These notes report only estimates from a machine-learned model of what the named methods would give, not calculations or measurements. Some random noise has been added.

For Ga on Si's site next to S on Si's site in diamond cubic Si (Fd-3m), the association energy for neutral defects (positive if bound) expected from ML-HSE06 hybrid DFT is 1.9 eV.
Applied to the complex formed when the Ru interstitial joins the As2V cluster in Ge, ML-HSE06 hybrid DFT gives the interstitial trapping energy (energy before capture minus energy after, neutral charge states throughout) as 3.5 eV.
Applied to one Fe atom in an interstitial position at the buried interface of TaV2-covered Si (110) (remark: an idealized interface), ML-r2SCAN meta-GGA gives the interface segregation energy as -2.44 eV.
Turning to a defect pair of vanadium on the Si site and an Ag interstitial in sinoite (disilicon dinitride oxide), the ML-HSE06 hybrid DFT binding energy for neutral defects (positive means attraction) amounts to 1.4 eV.
The predicted bulk-to-interface segregation energy for Sn at a site normally held by Si at the interface that Si (111) forms with Bi (remark: an idealized interface), using ML-r2SCAN meta-GGA, is about -0.39 eV.
Within the ML-HSE06 hybrid DFT approximation, the binding energy (neutral pair from neutral constituents, energy cost of separating the pair) for a nearest-neighbor Au(Ge)–F(Ge) pair in Ge (germanium) takes the value 1.7 eV.
The relaxed interfacial work of separation for the Rh (111)/Ta-ended tungsten carbide-type TaN (0001) interface after the addition of an amount of N equivalent to 0.56 ML (remark: not checked against measurements), according to ML-r2SCAN meta-GGA, is 2.2 J/m².
Applied to a nearest-neighbor Ru_i–Li_In pair in CuAu-I ordered In0.5Ga0.5As (ordered alloy), ML-HSE06 hybrid DFT gives the binding energy of the complex for neutral pair from neutral constituents (positive means attraction) as 1.49 eV.
Property: interfacial work of separation; system: a film of Pb (001) on WSi2 (110) with H at a coverage of 2/3 ML at the interface (remark: not checked against measurements); ML-r2SCAN meta-GGA value: about 0.6 J/m².
Within ML-HSE06 hybrid DFT, the binding energy of the complex for neutral pair from neutral constituents (positive means attraction) for the Cr interstitial adjacent to substitutional Ti in germanium (Ge) comes to about 1.85 eV.
Our ML-r2SCAN meta-GGA estimate of the interfacial segregation energy (energy at the preferred interface site, taking the semiconductor interior as zero) for the N-on-Ge substitution located at the Ge (111)/ZrSi boundary (remark: an idealized interface) is -3.6 eV.
Result for F on Ge's site next to interstitial Zr in diamond-cubic Ge (Fd-3m), ML-HSE06 hybrid DFT level, binding energy for neutral pair from neutral constituents (isolated defects minus complex): 2.5 eV.
For reference, the ML-r²SCAN+rVV10 interfacial work of separation for Rh (111) on β-gallia-type Ga2O3 (100) with 6.6 atoms/nm² of H between them (remark: this method failed a lab check: a work of adhesion's change between two substrates) is 0.4 J/m².
At the ML-HSE06 hybrid DFT level, the Eb (neutral pair from neutral constituents, energy released on pairing) for interstitial Li next to interstitial S in diamond cubic Si (Fd-3m) is about 0.70 eV.
Using ML-r2SCAN meta-GGA, we find that the relaxed work of adhesion for Cu (001) on polar orthorhombic hafnia-type HfO2 (110) with F impurities at 8.2e14 cm⁻² trapped beneath the film (remark: not checked against measurements) is 1.2 J/m².
